Estimates, from a fitted model

-- ML-estimated Young's modulus of NiAs0.95Sb0.05 is 116 GPa

-- ML-estimated Young's modulus of NbC0.8265N0.0435 is 409 GPa

-- ML-estimated Young's modulus of Y2BaAl2O7 is 251 GPa

-- ML-estimated Young's modulus of Si0.95Sb0.05N is 242 GPa

-- ML-estimated Young's modulus of Zn8Si5 is 116 GPa